# Approximate values from a learned model for possibly hypothetical materials (not calculations)

When Ba₃Ir₂O₉ (R-3c) is calculated with ML-r²SCAN, the hole effective mass is 5.3 m0.
We ran ML-r²SCAN on Ba₂Zn₃InAl₄ (P-4m2) and found that its incompressibility is 52 GPa.
When glassy B₀.₅₂Sc₀.₄₈O₁.₅ is calculated with ML-r2SCAN with HSE06's shift (remark: a learned potential made the glass; this method failed a lab check), the predicted optical band gap (Tauc) is 6.00 eV.
We ran ML-HSE06 on Na₂PtSeS (Cmc2₁) and found that its predicted energy gap is 2.01 eV.
We ran ML-r2SCAN+U and HSE06 on Nb3Ag3BiSbO13 (P-3m1) and found that its ε(0) is 81.
We ran ML-r²SCAN on YZn12 on Ge(001) and found that its energy per unit interface area is 0.76 J m-2.
We ran ML-r2SCAN+rVV10 on the Mo(110)/rutile-structured ZnF₂(100) interface (remark: this method failed a lab check) and found that its interfacial work of separation is 1.60 J m-2.
We ran ML-r²SCAN on the (0001) surface of TiTe (P-6m2) and found that its work function is 4.66 eV.
We ran ML-HSE06 on BaPd₂Se₂ (P2₁/m) and found that its predicted energy gap is 0.00 eV.
We ran ML-r²SCAN on a (010)-oriented Cu₂HfTe₂S surface (C2/m) and found that its ionisation energy is 4.95 eV.
We ran ML-r2SCAN+rVV10 on monolayer PbI2 on ZrSiTe and found that its work per unit area to rigidly separate the interface is 0.19 J m-2.
We ran ML-r2SCAN with HSE06 band edges on Hf3Rh5 on CdS(10-10) (remark: this method failed a lab check) and found that its Φ_Bn is 0.10 eV.
When Ca₅NbN₅ (Cm) is calculated with ML-r²SCAN, the predicted energy gap is 1.48 eV.
We ran ML-DD-r2SCANH with spin-orbit coupling on Nd3In5O12 (Ia-3d) (remark: 4f levels left out) and found that its predicted energy gap is 4.50 eV.
We ran ML-GGA-PBEsol on the (10-10) surface of In3B4 (P-3m1) and found that its work function is 4.13 eV.
We ran ML-HSE06 on Li3SrGaSe4 (Pnma) and found that its predicted energy gap is 3.27 eV.